Sc₄RhCu₂Al (R3̄m, no. 166) by ML-DFT-r2SCAN → min. plasma freq. 3.36 eV
ZrPdC₂ (P6̄m2, no. 187) by ML-DFT-r2SCAN → min. plasma freq. 3.48 eV
SrHf₃N₄ (R3̄m, no. 166) by ML-DFT-r2SCAN → min. plasma freq. 3.75 eV
Ca₄Ni₃ (R3̄m, no. 166) by ML-DFT-r2SCAN → min. plasma freq. 2.25 eV
Hf6ZrTi2In3Ge6 (C222) by ML-DFT-r2SCAN → min. plasma freq. 2.28 eV
Ba₂Pd₄P₃ (I4̄m2, no. 119) by ML-DFT-r2SCAN → min. plasma freq. 1.64 eV
Ni₃Pt (Pmmn, no. 59) by ML-DFT-r2SCAN → min. plasma freq. 5.17 eV
Cu2Te3In2 (Cmcm) by ML-DFT-r2SCAN → min. plasma freq. 1.21 eV